At the ML-r2SCAN+rVV10 level, amorphous silicon boron zinc oxide (B/(Si+B+Zn) = 0.22, Zn/(Si+B+Zn) = 0.06) (remark: a learned potential made the glass) shows a formation energy of -2.82 eV/atom.
According to ML-r2SCAN+rVV10, amorphous Fe93Al7 oxide (remark: a learned potential made the glass) has a formation energy of -2.10 eV/atom.
At the ML-r2SCAN+rVV10 level, amorphous Se-Ge-Te-Sb (15 at.% Ge, 8 at.% Te and 3 at.% Sb, balance Se) (remark: a learned potential made the glass) shows a formation energy of -0.05 eV/atom.
At the ML-r2SCAN+rVV10 level, amorphous As-Te (43 at.% Te, balance As) (remark: a learned potential made the glass) shows a formation energy of 0.13 eV/atom.